Estimated by a model fitted to DFT

P63/mcm Hf5Si3(10-10) on Pbam Ru5Si3(010) / surrogate r²SCAN+rVV10 / ideal work of separation 4.82 J m-2
P63/mmc Ti2InN(10-10) on Cmcm TaB(010) / surrogate r²SCAN+rVV10 / ideal work of separation 2.68 J m-2